Task: estimate the ML-PBEsol result for GdPu2Ru (Pnma).
Answer: bulk modulus B0 85 GPa

Task: estimate the ML-r2SCAN result for Co4Ni3Cu (P-6m2).
Answer: bulk modulus B0 211 GPa

Q: What does ML-r2SCAN give for Fe2GaB2 (Cmmm)?
A: The bulk modulus B0 is 200 GPa.

Task: estimate the ML-r2SCAN result for Rb2U3O8(ClO3)4 (P-1).
Answer: bulk modulus B0 14.5 GPa

Task: estimate the ML-r2SCAN+rVV10 result for Sr2Pd2OI5 (P42/m).
Answer: bulk modulus B0 27.8 GPa

Task: estimate the ML-PBEsol result for Cu3Ni4ScO12 (Im-3).
Answer: bulk modulus B0 227 GPa

Q: What does ML-r2SCAN+U give for BeAl2VO6 (P21/c)?
A: The bulk modulus B0 is 239 GPa.

Q: What does ML-r2SCAN+rVV10 give for V2Mn3CoGa2 (R3m)?
A: The bulk modulus B0 is 114 GPa.